Values estimated by a neural network for materials that may not exist (not calculations).

crystal  space group  functional  result
Nb8BiSb3O24  Pba2  ML-r²SCAN+U  elastic stiffness C12 59 GPa
YbCoSi2  Cmcm  ML-r²SCAN  density of states at the Fermi level with spin-orbit coupling 1.3 per eV per atom
rhombohedral CeZnAsO  R-3m  ML-r²SCAN shifted to the HSE06 gap  Δn(589 nm) 0.15
rhombohedral MgCaSe2  R-3m  ML-r²SCAN+SOC  k-linear spin-splitting coefficient of the valence band 0.000 eV Å
orthorhombic Sr2SiAgMg4  Amm2  ML-r²SCAN  resistivity–mean free path product (ρλ) 23 ×10⁻¹⁶ Ω m²
cubic Sr4SnAs4  P-43n  ML-r²SCAN+rVV10  predicted direct gap E_g^dir 1.2 eV
trigonal Bi2Ca2S5  P-3m1  ML-r²SCAN+rVV10  hole effective mass along the c axis 1.2 m_e